Surrogate-model predictions

estimated r2SCAN+rVV10 predicts that PtS (101) on a cubic CdS (110) substrate has a work of separation of 0.85 J m⁻².
estimated r2SCAN+rVV10 predicts that Pd$_{3}$B (001) on a Ta$_{3}$N$_{5}$ (001) substrate (remark: this method failed a lab check: work of separation) has a work of separation of 1.96 J m⁻².
estimated r2SCAN+rVV10 predicts that Ta (100) on a ScAlN$_{2}$ (010) [wurtzite (10-10)] substrate (remark: this method failed a lab check: work of separation) has a work of separation of 2.7 J m⁻².
estimated r2SCAN+rVV10 predicts that bcc W (111) on a FeCo (110) substrate has a work of separation of 4.64 J m⁻².
estimated r2SCAN+rVV10 gives KF (100) on a Bi$_{2}$GeTe$_{4}$ (0001) substrate a work of separation of 0.21 J m⁻².
estimated r2SCAN+rVV10 predicts that P63/mmc Co(0001) on Cmcm YGe3(001) has a work of separation of 2.91 J m⁻².
estimated r2SCAN+rVV10 gives MoSi$_{2}$ (110) on a tetragonal YSi$_{2}$ (103) substrate a work of separation of 2.29 J m⁻².
estimated r2SCAN+rVV10 predicts that HfSiS (001) on a La$_{2}$O$_{2}$Se (01$\bar{1}$1) substrate (remark: this method failed a lab check: work of separation) has a work of separation of 0.45 J m⁻².
estimated r2SCAN+rVV10 predicts that CuAu (110) on an IrSi (011) substrate has a work of separation of 2.72 J m⁻².
estimated r2SCAN+rVV10 gives Nb$_{3}$Pt (110) on a Pd$_{7}$Se$_{4}$ (010) substrate a work of separation of 4.36 J m⁻².
estimated r2SCAN+rVV10 predicts that Na (110) deposited on NiGe (011) (remark: this method has passed no lab check, and failed one on pairs that react) has a work of separation of 1.47 J m⁻².
estimated r2SCAN+rVV10 predicts that P-3m1 Ti2O(01-11) on P63/mmc Ti(10-11) has a work of separation of 4.31 J m⁻².
estimated r2SCAN+rVV10 predicts that Yb (100) on a monoclinic Ga$_{2}$O$_{3}$ (100) substrate (remark: this method failed a lab check: work of separation) has a work of separation of 1.36 J m⁻².
estimated r2SCAN+rVV10 predicts that Mg (0001) deposited on ReB$_{2}$ (11$\bar{2}$0) (remark: this method has passed no lab check, and failed one on pairs that react) has a work of separation of 2.97 J m⁻².
estimated r2SCAN+rVV10 predicts that TlBiS$_{2}$ (0001) on a HgF$_{2}$ (111) substrate has a work of separation of 0.59 J m⁻².
estimated r2SCAN+rVV10 gives YH$_{2}$ (110) on a TiRe (100) substrate a work of separation of 3.03 J m⁻².